Estimates for ideal, clean interfaces

| formula | functional | remark | result |
|---|---|---|---|
| vanadium (100) [Im-3m]/tungsten monoboride (001) [I4_1/amd] interface | ML-r2SCAN+rVV10 | - | work per unit area to separate the interface into two free surfaces 4.99 J/m² |
| zirconia (001) (tetragonal zirconia type) with an osmium (0001) overlayer | ML-r2SCAN+rVV10 | this method failed a lab check: a work of adhesion's change between two substrates | reversible work per unit area to separate the interface into two free surfaces 1.59 J/m² |